Estimated by a model fitted to DFT

Within ML-estimated r²SCAN+rVV10, ferroelectric orthorhombic HfO2 (110) on a pyrochlore Ca2Nb2O7 (110) substrate is found to have a work of separation of 1.7 J/m².
P3121 BeF2(10-10) on C2/m AlWO4(20-1) was studied in ML-estimated r²SCAN+rVV10, where its work of separation equals 1.2 J/m².
Within ML-estimated r²SCAN+rVV10, fcc Co (111) on an orthorhombic ScGe2 (001) substrate is found to have a work of separation of 3.2 J/m².
Within ML-estimated r²SCAN+rVV10, TiN (001)/Sb2O3 (100) (remark: this method failed a lab check: a work of adhesion's change between two substrates) is found to have a work of separation of 0.4 J/m².
Within ML-estimated r²SCAN+rVV10, α-V3S (100) on a PbFCl-type NdOCl (001) substrate (remark: this method failed a lab check: work of separation) is found to have a work of separation of 0.9 J/m².
R-3m Ba3As2O8(01-12) on F-43m SiGe(110) was studied in ML-estimated r²SCAN+rVV10, where its work of separation equals 1 J/m².
Within ML-estimated r²SCAN+rVV10, α-W (100) on an orthorhombic Fe3Al2Si4 (021) substrate is found to have a work of separation of 4.7 J/m².
Within ML-estimated r²SCAN+rVV10, tetragonal Ba2Nb5O9 (001) on a rhombohedral InF3 (11-20) substrate (remark: this method failed a lab check: work of separation) is found to have a work of separation of 1.6 J/m².